Machine-learning estimates, not calculations

Crystal & Case & Theory & Remark & E(3+/2+) - E_VBM [eV] \\
\hline
hafnon (HfSiO4) & phosphorus replacing silicon paired with an iron interstitial defect (P(Si)–Fe(i)) & ML-estimated HSE06 hybrid DFT & shallow levels aren't counted & 2.19 \\